formula	theory	remark	valence offset (film less substrate) [eV]
Fm-3m Mg2Sn(110) on C2/m AlNbO4(20-1)	ML-r2SCAN+rVV10 with HSE06 band edges	-	4.24
Fdd2 Sr3P4(100) on R-3m RbHoSe2(10-14), fit 3	ML-r2SCAN+rVV10 with HSE06 band edges	4f levels left out	0.75
RbHoO2(10-14) [R-3m] with an Y3GaO6(110) [Cmc21] overlayer	ML-r2SCAN+rVV10 with HSE06 band edges	4f levels left out	-0.48
Pnma SrHfO3(010) on Fm-3m PbSe(100)	ML-r2SCAN+rVV10 with HSE06 band edges	-	-2.91
LaBr3(10-10) [P63/m] with a LiCl(100) [Fm-3m] overlayer	ML-r2SCAN+rVV10 with HSE06 band edges	-	-0.19
Sb2Te2Se(0001) [R-3m] with a Rb2Se3(010) [Cmc21] overlayer	ML-r2SCAN+rVV10 with HSE06 band edges	-	-0.12
Ag3PS4(010) [Pmn21] with a CdCN2(11-20) [R-3m] overlayer	ML-r2SCAN+rVV10 with HSE06 band edges	-	-0.12
SnSe2(0001) [P-3m1] with a Lu2O3(100) [Ia-3] overlayer	ML-r2SCAN+rVV10 with HSE06 band edges	-	-0.93
SrAu2O4(100) [I41/a] with a LaBr3(10-10) [P63/m] overlayer	ML-r2SCAN+rVV10 with HSE06 band edges	-	0.00
AgYTe2(001) [P-421m] with a SiO2(001) [P41212] overlayer	ML-r2SCAN+rVV10 with HSE06 band edges	-	-4.07
MoSe2(0001) [P63/mmc] with a SrO(100) [Fm-3m] overlayer	ML-r2SCAN+rVV10 with HSE06 band edges	-	-0.04
Ga2O3(0001) [R-3c] with a Ta3I7(110) [Cmce] overlayer, coincidence cell 2	ML-r2SCAN+rVV10 with HSE06 band edges	-	1.94
CuInS2(110) [I-42d] with a BaS3(001) [P-421m] overlayer	ML-r2SCAN+rVV10 with HSE06 band edges	-	-0.99
PrAlO3(11-20) [R-3c] with a BiOI(001) [P4/nmm] overlayer, coincidence cell 2	ML-r2SCAN+rVV10 with HSE06 band edges	4f levels left out	0.60
PbS(100) [Fm-3m] with a Ga2O3(100) [C2/m] overlayer, coincidence cell 2	ML-r2SCAN+rVV10 with HSE06 band edges	-	-3.18
BaO(100) [Fm-3m] with a Bi2MoO6(120) [Pca21] overlayer, coincidence cell 2	ML-r2SCAN+rVV10 with HSE06 band edges	-	-1.20